Approximate values from a learned model for real and hypothetical materials (not calculations):

interface of β-Al$_{0.75}$In$_{0.5}$Ga$_{0.75}$O$_3$ with β-AlGa$_{0.5}$In$_{0.5}$O$_3$ grown on β-In$_{0.5}$Ga$_{1.5}$O$_3$(010) | an ML model of a dielectric-dependent hybrid + spin-orbit coupling (remark: this method failed a lab check) | VBO (β-Al$_{0.75}$In$_{0.5}$Ga$_{0.75}$O$_3$ relative to β-AlIn$_{0.5}$Ga$_{0.5}$O$_3$): 0.08 eV
LaAl0.25Y0.75O3/CaZrO3 on K0.5Ag0.5TaO3(001) | an ML model of a dielectric-dependent hybrid + spin-orbit coupling (remark: this method failed a lab check) | VBO (LaAl$_{0.25}$Y$_{0.75}$O$_3$ relative to CaZrO$_3$): 0.51 eV
interface of Pb$_{0.5}$Ba$_{0.5}$SnO$_3$ with KNb$_{0.5}$Ta$_{0.5}$O$_3$ grown on GdScO$_3$(001) | an ML model of a dielectric-dependent hybrid + spin-orbit coupling (remark: this method failed a lab check) | VBO (Ba$_{0.5}$Pb$_{0.5}$SnO$_3$ relative to KTa$_{0.5}$Nb$_{0.5}$O$_3$): 0.23 eV
interface of Sr$_{0.5}$Ba$_{0.5}$TiO$_3$ with potassium tantalate grown on LaScO$_3$(001) | an ML model of a dielectric-dependent hybrid + spin-orbit coupling (remark: this method failed a lab check) | VBO (Ba$_{0.5}$Sr$_{0.5}$TiO$_3$ relative to KTaO$_3$): 0.35 eV
interface of barium titanate with SrSn$_{0.75}$Zr$_{0.25}$O$_3$ grown on LaScO$_3$(001) | an ML model of a dielectric-dependent hybrid + spin-orbit coupling (remark: this method failed a lab check) | VBO (BaTiO$_3$ relative to SrZr$_{0.25}$Sn$_{0.75}$O$_3$): 0.98 eV
interface of β-Ga$_{0.75}$Al$_{1.25}$O$_3$ with β-Ga$_{1.75}$In$_{0.25}$O$_3$ grown on β-Al$_{0.25}$Ga$_{1.75}$O$_3$($\bar{2}$01) | an ML model of a dielectric-dependent hybrid + spin-orbit coupling (remark: this method failed a lab check) | VBO (β-Al$_{1.25}$Ga$_{0.75}$O$_3$ relative to β-In$_{0.25}$Ga$_{1.75}$O$_3$): -0.42 eV
interface of BaSn$_{0.5}$Hf$_{0.5}$O$_3$ with BaSn$_{0.5}$Zr$_{0.5}$O$_3$ grown on KNbO$_3$(001) | an ML model of a dielectric-dependent hybrid + spin-orbit coupling (remark: this method failed a lab check) | VBO (BaHf$_{0.5}$Sn$_{0.5}$O$_3$ relative to BaZr$_{0.5}$Sn$_{0.5}$O$_3$): -0.01 eV
LaInO3/YLuO3 on KTaO3(001) | an ML model of a dielectric-dependent hybrid + spin-orbit coupling (remark: this method failed a lab check) | VBO (LaInO$_3$ relative to YLuO$_3$): -0.17 eV
interface of β-Ga$_{1.5}$Al$_{0.5}$O$_3$ with β-Al$_{0.5}$In$_{0.25}$Ga$_{1.25}$O$_3$ grown on β-Al$_{0.75}$Ga$_{1.25}$O$_3$(001) | an ML model of a dielectric-dependent hybrid + spin-orbit coupling (remark: this method failed a lab check) | VBO (β-Al$_{0.5}$Ga$_{1.5}$O$_3$ relative to β-Al$_{0.5}$In$_{0.25}$Ga$_{1.25}$O$_3$): -0.09 eV
interface of silver niobate with potassium tantalate grown on BaZr$_{0.5}$Ti$_{0.5}$O$_3$(001) | an ML model of a dielectric-dependent hybrid + spin-orbit coupling (remark: this method failed a lab check) | VBO (AgNbO$_3$ relative to KTaO$_3$): 0.64 eV
interface of Sr$_{0.5}$Pb$_{0.5}$Zr$_{0.75}$Hf$_{0.25}$O$_3$ with Sr$_{0.5}$Ba$_{0.5}$HfO$_3$ grown on LaLuO$_3$(001) | an ML model of a dielectric-dependent hybrid + spin-orbit coupling (remark: this method failed a lab check) | VBO (Sr$_{0.5}$Pb$_{0.5}$Zr$_{0.75}$Hf$_{0.25}$O$_3$ relative to Ba$_{0.5}$Sr$_{0.5}$HfO$_3$): 1.10 eV
K0.5Ag0.5TaO3/LaScO3 on La0.5Bi0.5ScO3(001) | an ML model of a dielectric-dependent hybrid + spin-orbit coupling (remark: this method failed a lab check) | VBO (K$_{0.5}$Ag$_{0.5}$TaO$_3$ relative to LaScO$_3$): 0.25 eV
interface of potassium tantalate with AgNb$_{0.5}$Ta$_{0.5}$O$_3$ grown on SrZrO$_3$(001) | an ML model of a dielectric-dependent hybrid + spin-orbit coupling (remark: this method failed a lab check) | VBO (KTaO$_3$ relative to AgTa$_{0.5}$Nb$_{0.5}$O$_3$): -0.50 eV
BiGaO3/PbZrO3 on NdGaO3(001) | an ML model of a dielectric-dependent hybrid + spin-orbit coupling (remark: this method failed a lab check) | VBO (BiGaO$_3$ relative to PbZrO$_3$): -0.06 eV
interface of potassium tantalate with BiLuO$_3$ grown on LaAlO$_3$(001) | an ML model of a dielectric-dependent hybrid + spin-orbit coupling (remark: this method failed a lab check) | VBO (KTaO$_3$ relative to BiLuO$_3$): -1.51 eV
BaHf0.5Sn0.5O3/LaScO3 on BaSn0.5Ti0.5O3(001) | an ML model of a dielectric-dependent hybrid + spin-orbit coupling (remark: this method failed a lab check) | VBO (BaHf$_{0.5}$Sn$_{0.5}$O$_3$ relative to LaScO$_3$): -0.52 eV
interface of lead titanate with Ca$_{0.5}$Ba$_{0.5}$TiO$_3$ grown on Ba$_{0.5}$Sr$_{0.5}$TiO$_3$(001) | an ML model of a dielectric-dependent hybrid + spin-orbit coupling (remark: this method failed a lab check) | VBO (PbTiO$_3$ relative to Ba$_{0.5}$Ca$_{0.5}$TiO$_3$): 0.96 eV
interface of Pb0.5Ca0.5SnO3 with BaTi0.75Sn0.25O3 on BiAl0.75Lu0.25O3(001) | an ML model of a dielectric-dependent hybrid + spin-orbit coupling (remark: this method failed a lab check) | VBO (Ca$_{0.5}$Pb$_{0.5}$SnO$_3$ relative to BaSn$_{0.25}$Ti$_{0.75}$O$_3$): 1.02 eV
interface of silver tantalate with Pb$_{0.5}$Ca$_{0.5}$SnO$_3$ grown on CaZr$_{0.75}$Ti$_{0.25}$O$_3$(001) | an ML model of a dielectric-dependent hybrid + spin-orbit coupling (remark: this method failed a lab check) | VBO (AgTaO$_3$ relative to Ca$_{0.5}$Pb$_{0.5}$SnO$_3$): -0.18 eV
interface of lanthanum gallate with K$_{0.5}$Na$_{0.5}$Ta$_{0.5}$Sb$_{0.5}$O$_3$ grown on Ba$_{0.5}$Sr$_{0.5}$Zr$_{0.25}$Ge$_{0.75}$O$_3$(001) | an ML model of a dielectric-dependent hybrid + spin-orbit coupling (remark: this method failed a lab check) | VBO (LaGaO$_3$ relative to K$_{0.5}$Na$_{0.5}$Ta$_{0.5}$Sb$_{0.5}$O$_3$): 0.46 eV
LaScO3/YSc0.5Lu0.5O3 on Ca0.5Pb0.5HfO3(001) | an ML model of a dielectric-dependent hybrid + spin-orbit coupling (remark: this method failed a lab check) | VBO (LaScO$_3$ relative to YSc$_{0.5}$Lu$_{0.5}$O$_3$): -0.28 eV
interface of Ca$_{0.5}$Pb$_{0.5}$Zr$_{0.25}$Ti$_{0.75}$O$_3$ with KNb$_{0.75}$Ta$_{0.25}$O$_3$ grown on KSbO$_3$(001) | an ML model of a dielectric-dependent hybrid + spin-orbit coupling (remark: this method failed a lab check) | VBO (Ca$_{0.5}$Pb$_{0.5}$Zr$_{0.25}$Ti$_{0.75}$O$_3$ relative to KTa$_{0.25}$Nb$_{0.75}$O$_3$): 1.19 eV
β-In0.5Ga1.5O3/β-Al1.5Lu0.5O3 on β-Al1.5In0.25Ga0.25O3(−201) | an ML model of a dielectric-dependent hybrid + spin-orbit coupling (remark: this method failed a lab check) | VBO (β-In$_{0.5}$Ga$_{1.5}$O$_3$ relative to β-Al$_{1.5}$Lu$_{0.5}$O$_3$): 0.39 eV
interface of Bi$_{0.5}$Y$_{0.5}$ScO$_3$ with LaIn$_{0.25}$Al$_{0.75}$O$_3$ grown on LaScO$_3$(001) | an ML model of a dielectric-dependent hybrid + spin-orbit coupling (remark: this method failed a lab check) | VBO (Y$_{0.5}$Bi$_{0.5}$ScO$_3$ relative to LaAl$_{0.75}$In$_{0.25}$O$_3$): 0.79 eV